Estimated by a model fitted to DFT

When a complex of a vacant oxygen site and tungsten at the hafnium position in hafnia (Pca2_1) is calculated with surrogate HSE06 (remark: shallow levels aren't counted), the (0/+1) CTL above the VBM is 3.77 eV.
We ran surrogate HSE06 on a complex of nitrogen on the silicon site and magnesium at the silicon position in β-silicon nitride (remark: shallow levels aren't counted) and found that its (0/+1) CTL above the VBM is 0.38 eV.